Surrogate-model predictions

{"formula": "tetragonal TiGa3 (001) covered by tetragonal Cr5B3 (001)", "xc": "ML-r²SCAN+rVV10", "work of separation per unit area [J/m²]": 5.54}
{"formula": "Hf (0001) in contact with ZrO2-terminated cubic perovskite-type BaZrO3 (001)", "xc": "ML-r²SCAN+rVV10", "remark": "this method failed a lab check: a work of adhesion's change between two substrates", "interface separation energy [J/m²]": 1.78}
{"formula": "tetragonal Ni3P (100) covered by cubic Ti3AlC (110)", "xc": "ML-r²SCAN+rVV10", "work of separation per unit area [J/m²]": 4.89}
{"formula": "tetragonal CaWO4 (001) covered by orthorhombic Sr2Si (001)", "xc": "ML-r²SCAN+rVV10", "work of separation per unit area [J/m²]": 0.73}
{"formula": "P63/mmc Mg(10-10) on P63/mmc Sc2O2S(0001)", "xc": "ML-r²SCAN+rVV10", "remark": "this method failed a lab check: work of separation", "work of separation per unit area [J/m²]": 0.72}
{"formula": "rhombohedral BaGeF6 (01-12) covered by cubic Rb2PtCl6 (110)", "xc": "ML-r²SCAN+rVV10", "work of separation per unit area [J/m²]": 0.29}
{"formula": "P63/mmc Os(10-10) on P-3m1 Zr5Te6(10-11)", "xc": "ML-r²SCAN+rVV10", "work of separation per unit area [J/m²]": 2.4}
{"formula": "rhombohedral RbLaSe2 (10-14) covered by tetragonal TaMoN (001)", "xc": "ML-r²SCAN+rVV10", "remark": "this method failed a lab check: work of separation", "work of separation per unit area [J/m²]": 0.86}
{"formula": "tetragonal MoO2 (001) covered by orthorhombic PdGe (101)", "xc": "ML-r²SCAN+rVV10", "work of separation per unit area [J/m²]": 1.42}
{"formula": "tetragonal TiH2 (101) covered by orthorhombic Mo2C (101)", "xc": "ML-r²SCAN+rVV10", "work of separation per unit area [J/m²]": 3.1}
{"formula": "rhombohedral RbHoO2 (10-14) covered by tetragonal BaTe3 (100)", "xc": "ML-r²SCAN+rVV10", "work of separation per unit area [J/m²]": 0.42}
{"formula": "monoclinic LiTa3O8 (110) covered by rhombohedral GeTe (11-20)", "xc": "ML-r²SCAN+rVV10", "work of separation per unit area [J/m²]": 0.4}
{"formula": "Y (0001) in contact with rock salt-type TaC (001)", "xc": "ML-r²SCAN+rVV10", "remark": "this method has passed no lab check, and failed one on pairs that react", "interface separation energy [J/m²]": 2.91}
{"formula": "I4/mcm CuAl2(110) on P63/mmc Be(10-10)", "xc": "ML-r²SCAN+rVV10", "work of separation per unit area [J/m²]": 2.48}
{"formula": "P63/mmc NiSb(10-10) on Pm-3m YAg(100)", "xc": "ML-r²SCAN+rVV10", "work of separation per unit area [J/m²]": 2.55}
{"formula": "Cmcm YGe3(010) on Pnma Co2Si(001)", "xc": "ML-r²SCAN+rVV10", "work of separation per unit area [J/m²]": 3.16}
{"formula": "Mo (110) in contact with TiSi2 (010) (C54 type)", "xc": "ML-r²SCAN+rVV10", "remark": "this method has passed no lab check, and failed one on pairs that react", "interface separation energy [J/m²]": 4.23}
{"formula": "orthorhombic ZrTe5 (010) covered by orthorhombic Fe3Al2Si4 (001)", "xc": "ML-r²SCAN+rVV10", "work of separation per unit area [J/m²]": 1.25}
{"formula": "cubic SrHg (100) covered by cubic YRh2 (100)", "xc": "ML-r²SCAN+rVV10", "work of separation per unit area [J/m²]": 2.28}
{"formula": "cubic LaRh2 (100) covered by orthorhombic NiGe (001)", "xc": "ML-r²SCAN+rVV10", "work of separation per unit area [J/m²]": 3.5}
{"formula": "tetragonal AgLaOS (001) covered by tetragonal Hf2Si (101)", "xc": "ML-r²SCAN+rVV10", "remark": "this method failed a lab check: work of separation", "work of separation per unit area [J/m²]": 2.64}
{"formula": "orthorhombic Sr3SiO (100) covered by cubic InP (110)", "xc": "ML-r²SCAN+rVV10", "work of separation per unit area [J/m²]": 1.39}
{"formula": "tetragonal CdSnAs2 (110) covered by orthorhombic CrB (010)", "xc": "ML-r²SCAN+rVV10", "remark": "this method failed a lab check: work of separation", "work of separation per unit area [J/m²]": 2.7}
{"formula": "Fe (110) in contact with calcite-type MgCO3 (10−14)", "xc": "ML-r²SCAN+rVV10", "remark": "this method failed a lab check: a work of adhesion's change between two substrates", "interface separation energy [J/m²]": 0.64}
{"formula": "Fm-3m Al(100) on P-3m1 PdTe2(0001)", "xc": "ML-r²SCAN+rVV10", "work of separation per unit area [J/m²]": 1.09}
{"formula": "tetragonal Ir3Si (110) covered by cubic LaRh2 (100)", "xc": "ML-r²SCAN+rVV10", "work of separation per unit area [J/m²]": 4.94}
{"formula": "cubic PbTe (100) covered by tetragonal In (001)", "xc": "ML-r²SCAN+rVV10", "remark": "this method failed a lab check: work of separation", "work of separation per unit area [J/m²]": 0.57}
{"formula": "Fm-3m La(111) on P4/mbm Mo3B2(100)", "xc": "ML-r²SCAN+rVV10", "work of separation per unit area [J/m²]": 3.59}
{"formula": "cubic CaO (100) covered by orthorhombic InPO4 (010)", "xc": "ML-r²SCAN+rVV10", "work of separation per unit area [J/m²]": 0.72}
{"formula": "cubic Nb (110) covered by hexagonal TaB2 (0001)", "xc": "ML-r²SCAN+rVV10", "work of separation per unit area [J/m²]": 6.13}
{"formula": "orthorhombic PbZrO3 (100) covered by rhombohedral PtCoO2 (01-12)", "xc": "ML-r²SCAN+rVV10", "remark": "this method failed a lab check: work of separation", "work of separation per unit area [J/m²]": 0.84}
{"formula": "P4/mcc NbTe4(110) on P4/mbm Ta3B2(100)", "xc": "ML-r²SCAN+rVV10", "work of separation per unit area [J/m²]": 2.71}